These calculated values have been blurred a little, so none is exact

SiC (F-43m), N migration by the interstitial mechanism, 3C, charge +1, unpaired electrons: 2
functional: approximate r2SCAN
remark: If the spin changes on the way, to 0 unpaired electrons, the barrier in r2SCAN could be as low as 1.42 eV; If the spin changes on the way, to 0 unpaired electrons, the barrier in HSE06 could be as low as 1.19 eV
migration barrier (in all three dimensions): 3.21 eV

monoclinic HfO2, one Si atom in place of a host Hf atom in the first coordination shell of In occupying one Hf site
functional: approximate HSE06
remark: the host may rearrange around In_Hf–Si_Hf(+1); the host may rearrange around In_Hf–Si_Hf(+2)
E(+2/+1) − E_VBM: 0.3 eV